{"formula": "Zr2NiAlC", "sg": "P4/mmm", "xc": "ML-DFT-r2SCAN", "wavelength of the dip in R(λ) [nm]": 590}
{"formula": "Ca5YAg6", "sg": "Immm, orthorhombic", "xc": "ML-DFT-r2SCAN", "wavelength of the dip in R(λ) [nm]": 602}
{"formula": "LaCaPd4Mg2", "sg": "P-6m2, hexagonal", "xc": "ML-DFT-r2SCAN", "wavelength of the dip in R(λ) [nm]": 474}
{"formula": "MgZrIn", "sg": "Amm2, orthorhombic", "xc": "ML-DFT-r2SCAN", "wavelength of the dip in R(λ) [nm]": 497}